Neural-network predictions for materials that may not exist (not calculations).

ML-r2SCAN meta-GGA predicts that CdAl2Se4 (Fd-3m) has a mean lattice thermal conductivity with one isotope of each element at 300 K by the Boltzmann equation in r2SCAN of 4.7 W/(m K).

ML-r2SCAN+rVV10 gives Cd2HgSe3 (Pnma, no. 62) a mean lattice thermal conductivity with one isotope of each element at 300 K by the Boltzmann equation in r2SCAN of 0.58 W/(m K).

ML-r2SCAN+U predicts that Ca2MoNbO12Ta2 (P312, no. 149) (evaluated at temperature T = 300 K) has an isotopically pure lattice thermal conductivity of 2.60 W/(m K).

ML-r2SCAN meta-GGA predicts that CeBS3 (Pna21) (at 300 K) has an isotopically pure lattice thermal conductivity of 1.50 W/(m K).

ML-r2SCAN meta-GGA gives ordered Al1.5In1.5Zn3N5 (I212121, no. 24) a mean lattice thermal conductivity with one isotope of each element at 300 K by the Boltzmann equation in r2SCAN of 17.6 W/(m K).

ML-r2SCAN+rVV10 gives AlCuMg2Se4 (I-4, no. 82) a mean lattice thermal conductivity with one isotope of each element at 300 K by the Boltzmann equation in r2SCAN of 6.2 W/(m K).

ML-r2SCAN meta-GGA gives BaF2MoO5W (P21/c, no. 14) (evaluated at temperature T = 300 K) an isotopically pure lattice thermal conductivity of 2.31 W/(m K).

ML-r2SCAN meta-GGA predicts that AlTlCr4Se5S3 (Cmcm) has a mean lattice thermal conductivity with one isotope of each element at 300 K by the Boltzmann equation in r2SCAN of 1.55 W/(m K).

ML-r2SCAN+U predicts that CuO8Ti3 (P1, no. 1) (evaluated at temperature T = 300 K) has an isotopically pure lattice thermal conductivity of 5.4 W/(m K).

ML-r2SCAN+rVV10 predicts that MgSnSr (Pnma, no. 62) has a mean lattice thermal conductivity with one isotope of each element at 300 K by the Boltzmann equation in r2SCAN of 3.19 W/(m K).

ML-r2SCAN meta-GGA gives CoSbTi (F-43m, no. 216) (evaluated at temperature T = 300 K) an isotopically pure lattice thermal conductivity of 26.6 W/(m K).

ML-r2SCAN+U+rVV10 gives Al2I8Sn (Pnnm, no. 58) (evaluated at temperature T = 300 K) an isotopically pure lattice thermal conductivity of 0.288 W/(m K).

ML-r2SCAN meta-GGA predicts that H4P2Sr3 (C2/m, no. 12) (evaluated at temperature T = 300 K) has an isotopically pure lattice thermal conductivity of 3.3 W/(m K).

ML-r2SCAN+rVV10 predicts that HfNa2P2 (P-3m1, no. 164) (evaluated at temperature T = 300 K) has an isotopically pure lattice thermal conductivity of 3.7 W/(m K).

ML-r2SCAN+rVV10 predicts that ordered Lu2InI7.5Cl1.5 (F222, no. 22) (temperature: 300) has a mean lattice thermal conductivity with one isotope of each element at 300 K by the Boltzmann equation in r2SCAN of 0.278 W/(m K).

ML-r2SCAN meta-GGA gives O64Sc15Ta16Tl (C2, no. 5) a mean lattice thermal conductivity with one isotope of each element at 300 K by the Boltzmann equation in r2SCAN of 4.0 W/(m K).

ML-r2SCAN+U predicts that Ag2O3Sr2 (P-3m1, no. 164) (evaluated at temperature T = 300 K) has an isotopically pure lattice thermal conductivity of 3.5 W/(m K).

ML-r2SCAN+rVV10 gives AlRhS (P213, no. 198) a mean lattice thermal conductivity with one isotope of each element at 300 K by the Boltzmann equation in r2SCAN of 15.8 W/(m K).

ML-r2SCAN+rVV10 gives BeSb2Si (I-42d, no. 122) a mean lattice thermal conductivity with one isotope of each element at 300 K by the Boltzmann equation in r2SCAN of 88 W/(m K).

ML-r2SCAN+U predicts that Ag2FeO4Si (Pmn21, no. 31) (evaluated at temperature T = 300 K) has an isotopically pure lattice thermal conductivity of 1.49 W/(m K).

ML-r2SCAN+rVV10 gives NaTaO3 (Cmcm) a mean lattice thermal conductivity with one isotope of each element at 300 K by the Boltzmann equation in r2SCAN of 5.7 W/(m K).

ML-r2SCAN meta-GGA gives O2SeZn3 (P1, no. 1) (evaluated at temperature T = 300 K) an isotopically pure lattice thermal conductivity of 10.1 W/(m K).

ML-r2SCAN+rVV10 gives AsGa2KSn (Pnma, no. 62) a mean lattice thermal conductivity with one isotope of each element at 300 K by the Boltzmann equation in r2SCAN of 3.18 W/(m K).

ML-r2SCAN+rVV10 gives AsGa3Se3 (Pmn21, no. 31) a mean lattice thermal conductivity with one isotope of each element at 300 K by the Boltzmann equation in r2SCAN of 7.7 W/(m K).